Estimates, from a fitted model

The room-temperature ML-estimated tensile modulus in cubic Mn0.15Cr0.85O0.97 [Fm-3m, No. 225] is 154 GPa. The room-temperature ML-estimated tensile modulus in Ir2Al3 is 230 GPa. The room-temperature ML-estimated tensile modulus in Lu2Yb2Gd2Si6O21 is 177 GPa. The room-temperature ML-estimated tensile modulus in CrPb is 79 GPa.